# Estimates from a network trained on simulations for materials that may not exist

According to ML-r²SCAN+rVV10, Nb2VS2Se4 (P3m1, #156) has a logarithmic derivative of the magnetic moment with respect to volume of 0.52. According to ML-r²SCAN+rVV10, a film of hexagonal Ti2AlC(0001) on cubic LaPt2(111) has a Φ(Ti2AlC) − Φ(LaPt2) of 0.95 eV. According to ML-DFT-r2SCAN, Co5Ni5Pt2 (R3m, #160) has a volume-normalised absorption cross-section of a small spherical particle in water over 400–700 nm of 12.8 μm²/μm³. According to ML-DFT-r2SCAN, Sr12SiPtO16 (P63/m, #176) has a vibrational Helmholtz energy A_vib at 1000 K of -282 meV/atom.